These calculated values have been blurred a little, so none is exact

According to approximate HSE06, V<sub>Hf</sub>-H<sub>i</sub> in ferroelectric orthorhombic hafnium(IV) oxide (remark: the host may rearrange around v_Hf–H_i(+2); a lower state of v_Hf–H_i(+2) may be missing; v_Hf(0) can rearrange into a lower defect; the host may rearrange around v_Hf(0); v_Hf can rearrange into a lower defect) has a binding energy E<sub>b</sub> for V<sub>Hf</sub><sup>0</sup> + H<sub>i</sub><sup>+1</sup> + h⁺ → (V<sub>Hf</sub>-H<sub>i</sub>)<sup>+2</sup> (positive if bound) of 2.05 eV.